Estimated by a model fitted to DFT

Compound, Symmetry, Case, Functional, Result
HfO2, Pca21, single Cu interstitial adjacent to S substituting for O, estimated HSE06, energy gain upon S_O(0) + Cu_i(-1) → S_O–Cu_i(-1) 0.89 eV
SiC, -, "Co in interstitial configuration with charge 0, 4H", surrogate r2SCAN, activation energy for migration 1.36 eV
c-In2O3, -, complex of a S atom occupying an O site and a Sn atom occupying an In site, ML-HSE06, association energy for S_O(0) + Sn_In(+1) → S_O–Sn_In(+1) -0.02 eV
wurtzite AlN, -, Ni at an interstitial site in the first coordination shell of the Ga_Al substitutional defect, ML-HSE06, neutral binding energy 0.12 eV